Sr₄Ta₇Te₃S₁₂ [P3̄m1] was studied in ML-r2SCAN, where its phonon-limited resistivity at 300 K equals 135 μΩ cm.